Learned estimates of DFT results for possibly hypothetical materials (not first-principles results)

When Rb₂BrF (P4/nmm, no. 129) is calculated with ML-r2SCAN+rVV10, the E_f is -2.5 eV per atom.
We ran ML-HSE06+D3 on PaLi₂NaS₄ (P2/m, no. 10) and found that its E_f is -1.6 eV per atom.
When chromium(II) hydride (CrH₂) (I4/mmm, no. 139) is calculated with ML-rev-vdW-DF2, the E_f is 0.0 eV per atom.
When SnInTa₂Te₆ (Pm, no. 6) is calculated with ML-r2SCAN+rVV10, the E_f is -0.3 eV per atom.